Estimates for ideal, clean interfaces

Q: What does ML-predicted r2SCAN+rVV10 give for Pnma Ir3Si4(100) on Pbcn Mo2C(101)?
A: The work of separation W_sep is 4.53 J m-2.

Task: estimate the ML-predicted r2SCAN+rVV10 result for Pm-3m HoMg(100) on P42/nmc HfO2(100) (remark: this method failed a lab check: work of separation).
Answer: work of separation W_sep 2.03 J m-2

Q: What does ML-predicted r2SCAN+rVV10 give for orthorhombic SrCaSn(100) with a triclinic HfZrO₄(101) [baddeleyite (-101)] overlayer?
A: The work of separation W_sep is 1.27 J m-2.

Task: estimate the ML-predicted r2SCAN+rVV10 result for hexagonal SrAgP(0001) with an orthorhombic Ag₃PS₄(010) overlayer.
Answer: work of separation W_sep 0.9 J m-2

Q: What does ML-predicted r2SCAN+rVV10 give for spinel ZnRh₂O₄(111) with a scheelite-type CaWO₄(101) overlayer?
A: The work of separation W_sep is 1.56 J m-2.

Task: estimate the ML-predicted r2SCAN+rVV10 result for cubic KMgF₃(100) with a tetragonal MoSi₂(001) overlayer (remark: this method failed a lab check: work of separation).
Answer: work of separation W_sep 0.52 J m-2

Task: estimate the ML-predicted r2SCAN+rVV10 result for cubic Mg₂Sn(111) with a cubic Li₂Te(111) overlayer.
Answer: work of separation W_sep 0.89 J m-2

Q: What does ML-predicted r2SCAN+rVV10 give for monoclinic Pt₃Si(101̄) with a hexagonal PtSn(101̄0) overlayer?
A: The work of separation W_sep is 2.64 J m-2.

Q: What does ML-predicted r2SCAN+rVV10 give for orthorhombic LaFeO₃(100) with an orthorhombic P(010) overlayer?
A: The work of separation W_sep is 0.44 J m-2.

Q: What does ML-predicted r2SCAN+rVV10 give for orthorhombic LaYO₃(110) with a cubic Li₂Se(110) overlayer?
A: The work of separation W_sep is 0.75 J m-2.

Task: estimate the ML-predicted r2SCAN+rVV10 result for tetragonal KrF₂(101) with a hexagonal Ti₂GaC(0001) overlayer (remark: this method failed a lab check: work of separation).
Answer: work of separation W_sep 9.6 J m-2

Q: What does ML-predicted r2SCAN+rVV10 give for monoclinic Ta₂O₅(100) with a cubic Laves phase YRh₂(110) overlayer (remark: this method failed a lab check: work of separation)?
A: The work of separation W_sep is 2.07 J m-2.